Rough figures, taken from calculations and perturbed at random.

When Tl3Fe on amorphous Al2O3 (remark: a learned potential made the glass; doubtful) is treated with approximate r2SCAN with HSE06 band edges, the Schottky barrier Φ_p is 4.85 eV.
Within approximate HSE, the pairing energy (neutral defects, energy released on pairing) for N on O's site next to a vacancy of O in HfZrO4 (Pc, an ordered alloy) (remark: a level of N_O–v_O may be missing) comes to 2.88 eV.
At the approximate HSE level, the pairing energy (neutral defects, energy released on pairing) for the Li-In pair (Li_i–In_Hf) in monoclinic hafnium oxide is 5.72 eV.
Approximate r2SCAN with HSE06 band edges puts the Schottky barrier Φ_n for TaSi2 on BeTe(001) (remark: this method failed a lab check: a barrier's change between two contacts on one III–V crystal; this method failed a lab check: a barrier's change between two nitrides or other such compounds on Si or Ge) at about 2.04 eV.
The approximate HSE migration energy for two-dimensional diffusion in the (0 0 1) plane for Fe diffusing interstitially in bulk 2H-tungsten disulfide (q = 0, unpaired electrons: 2) is about 0.5 eV.
Question: For the vanadium–vacancy pair moving on the Ti sublattice in hcp titanium (remark: The search reached its limit of time before it had tried every likely hop, so a lower path is likelier than usual), what is the vacancy formation energy in approximate r²SCAN? Answer: about 2.42 eV.
The predicted energy of the substitutional solute deep inside the Ge region, relative to the primary interface site for S_Ge or S_Si at the Ge/Si0.25Ge0.75(001) heterointerface (1.59×10¹⁴ cm⁻²) (remark: the alloy is an ordered stand-in), using approximate HSE, is 0.18 eV.
Q: What is the approximate r2SCAN (VASP, relaxed, spin orbit: False) ΔE_seg (bulk reference) for In substituting for Si in atomic layer 1 (site 2, coordinated by 1 Ti, 3 Ge and 1 Si) in sample 3 of an amorphous Ti0.33(Si,Ge)0.67 contact on Si0.5Ge0.5? A: -1.03 eV.
The approximate HSE number for the pairing energy (neutral defects, energy released on pairing) of the H-N pair (H_i–N_O) in zircon-type hafnium silicate is 5.37 eV.
We consider the vacancy-Hf pair (V_Al–Hf_Al) in wurtzite aluminum nitride (remark: v_Al can rearrange into a lower defect), for which the approximate HSE pairing energy (Fermi energy at the conduction band edge, energy released on pairing) is 1.2 eV.
